Estimates, from a fitted model

# ML-estimated high-frequency dielectric constant; ML-estimated highest phonon frequency [THz]; ML-estimated melting point [K]; ML-estimated static relative permittivity
tellurium hexafluoride is 1.90, 22, 262, 3.94
TbLaO3 is 4.22, 18, 2519, 27.8
Tm2ZnCo2Rh4S12 is 10.8, 12, 1508, 14.8
Pb0.4Sn0.6Se is 27.3, 2.0, 1145, 229
MnPtS2 is 9.9, 11, 1549, 12.9
KC3 is 2.81, 70, 1054, 5.3
LuMnPTe is 10.3, 9.3, 1649, 17.7
EuHg2P2 is 14.4, 7.8, 1042, 20.6